crystal & symmetry & system & theory & lattice thermal conductivity (c) [W/(m K)] \\
\hline
tetragonal Ga$_2$SbSe$_4$ & P4/nnc & evaluated at temperature T = 300 K & ML-r2SCAN+rVV10 & 3.9 \\
tetragonal AgInSiTe$_4$ & I$\bar{4}$ & evaluated at temperature T = 300 K & ML-r2SCAN+rVV10 & 2.46 \\
monoclinic Fe$_2$MnO$_{12}$P$_2$Sc$_3$ & P2$_1$ & evaluated at temperature T = 300 K & ML-r2SCAN+U & 2.68 \\
triclinic CrF$_2$MgNiO$_8$P$_2$ & P$\bar{1}$ & evaluated at temperature T = 300 K & ML-r2SCAN+U & 6.1 \\
SrGeIrO6 & P312 & at 300 K & ML-DFT (r2SCAN) & 3.8 \\
TlSCl & P63mc & at 300 K & ML-r2SCAN+rVV10 & 0.49 \\
rhombohedral calcium indium telluride Ca$_3$In$_2$Te$_6$ & R3 & evaluated at temperature T = 300 K & ML-r2SCAN+rVV10 & 0.82 \\
Ba2GdNbO6 & P21/c & at 300 K & ML-DFT (r2SCAN) & 1.55 \\